Surrogate-model predictions

Task: estimate the estimated r²SCAN+rVV10 result for Tl(0001) on Al2O3(0001) (corundum structure) (remark: this method failed a lab check: a work of adhesion's change between two substrates).
Answer: ideal work of separation 0.6 J/m^2

Q: What does estimated r²SCAN+rVV10 give for Pm-3m TmIn3(100) on Pm-3m NdZn(100)?
A: The ideal work of separation is 2.2 J/m^2.

Q: What does estimated r²SCAN+rVV10 give for cubic SrTl(110)/tetragonal CdGeAs$_2$(110) (remark: this method failed a lab check: work of separation)?
A: The ideal work of separation is 1.4 J/m^2.

Q: What does estimated r²SCAN+rVV10 give for Fm-3m ScB12(100) on R-3m Bi(01-12)?
A: The ideal work of separation is 1.2 J/m^2.